Rough figures, taken from calculations and perturbed at random.

We report the approximate HSE06 hybrid DFT binding energy (positive if they attract) (Fermi level at the host's own trapped hole's level) for the aluminum–aluminum complex (Al<sub>Y</sub>–Al<sub>Y</sub>) in C-type Y<sub>2</sub>O<sub>3</sub> (remark: the host may rearrange around Al_Y–Al_Y(+2)) as about -0.14 eV.
For the top of the highest hop in which the guest moves of In migration by the vacancy mechanism in ZrO2 (P21/c, monoclinic, on Zr's site, paired with a vacancy of Zr, charge -5) (remark: The guest and the vacancy have formal charges of one sign, so they may repel, and be kept together only by the definition), approximate HSE06 hybrid DFT yields 2.0 eV.
Property: segregation energy from the bulk; system: Se substituting for Si in the amorphous Ti<sub>0.50</sub>(Si,Ge)0.50 film of a contact to Si<sub>0.5</sub>Ge<sub>0.5</sub> (sample 4, site 1, 4 Ti and 3 Si neighbors); approximate HSE06 + spin-orbit coupling value: about -2.16 eV.
Approximate HSE06 hybrid DFT | the zinc–magnesium complex (Zn<sub>Al</sub>–Mg<sub>Al</sub>) in alpha-Al<sub>2</sub>O<sub>3</sub> (R-3c, No. 167) | binding energy (positive if they attract) (between neutral defects) | 0.64 eV
The approximate r2SCAN+rVV10 with HSE06 band edges number for the electron barrier from the lower sheet into the upper of a Sb<sub>2</sub>Te<sub>3</sub>/SbI<sub>3</sub> heterobilayer is -0.8 eV.
The approximate r2SCAN+rVV10 with HSE06 band edges prediction for the conduction offset (film less substrate) of a film of HfO<sub>2</sub> (100) [Pca2<sub>1</sub>] on SiO<sub>2</sub> (001) [P4<sub>1</sub>2<sub>1</sub>2] is 0.37 eV.
Density functional theory with approximate r2SCAN+rVV10 puts the work of separation for rhombohedral PdCoO<sub>2</sub> (01-12) covered by tetragonal Zr<sub>3</sub>Te (101) at 3.09 J/m².
Approximate HSE06 hybrid DFT migration barrier (in all three dimensions) for hafnium hopping between interstitial positions in ordered zinc-blende SiGe (F-43m, No. 216, net charge 0, unpaired electrons: 2) (remark: If the spin changes on the way, to 0 unpaired electrons, the barrier in HSE06 could be as low as 1.75 eV): about 2.2 eV.
The approximate r2SCAN+rVV10 prediction for the work of separation of Mo (110) bonded to ZnTiO<sub>3</sub> (0001) (remark: this method failed a lab check: a work of adhesion's change between two substrates) is 1.45 J/m².
For a system consisting of the beryllium–arsenic complex (Be<sub>B</sub>–As<sub>B</sub>) in cubic BAs (F-43m, No. 216), the approximate HSE06 hybrid DFT binding energy (positive if they attract) (between neutral defects) is about 1.46 eV.
For a system consisting of the vacancy–vacancy complex (V<sub>O</sub>–V<sub>O</sub>) in baddeleyite-type HfO<sub>2</sub>, the approximate HSE06 hybrid DFT transition level below conduction band (+3/+2) is 1.97 eV.
For reference, the approximate HSE06 hybrid DFT binding energy (positive if they attract) (between neutral defects) for the vacancy–germanium complex (V<sub>O</sub>–Ge<sub>Al</sub>) in α-Al<sub>2</sub>O<sub>3</sub> (remark: Ge_Al–v_O can rearrange into a lower defect) is about 1.71 eV.
Next is the interface of Si<sub>0.53125</sub>Ge<sub>0.375</sub>Sn<sub>0.09375</sub> with Ge, (110) orientation, at the in-plane lattice constant of Ge, where approximate HSE06 + spin-orbit coupling puts the hole barrier from the first layer into the second at -0.2 eV.
Approximate r2SCAN meta-GGA puts the top of the highest hop in which the guest moves for vacancy-mediated tungsten diffusion on the niobium sublattice in bcc Nb (Im-3m, No. 229) at 1.35 eV.
In this work, the binding energy (positive if they attract) (Mg_Hf(-2) + Si_Hf(0) → Mg_Hf–Si_Hf(-2)) for Mg on Hf's site next to Si on Hf's site in HfZrO4 (Pc, an ordered alloy) at the approximate PBE0 level is about 0.64 eV.
